Estimates, from a fitted model

# ML-estimated enthalpy of formation [eV/atom]; ML-estimated Debye temperature [K]; ML-estimated Knoop hardness [GPa]
potassium ruthenium fluoride K2RuF6 -2.57, 270, 2.30
CoSe0.6S0.4 -0.39, 300, 3.76
RbEuCl3 -2.57, 180, 0.80
aluminum indium antimonide AlIn4Sb5 -0.18, 220, 2.96
La-Nb compound La3Nb5 0.06, 170, 2.19
cesium zirconium selenide CsZrSe2 (R-3m) -1.61, 200, 2.19
Li4BeBAs3 -0.49, 370, 4.86
zinc molybdenum oxide Zn2MoO4 -1.88, 430, 7.7